Na(110) on a zircon-type HfSiO$_4$(100) substrate | ML-r2SCAN+rVV10 with HSE06 band edges | electron Schottky barrier: 1.62 eV
HfTiO4 [Pnc2], (001) surface | an ML model of the study of adsorption in HSE06 (starting from r2SCAN's structures) | H adsorption energy (HSE06): 0.16 eV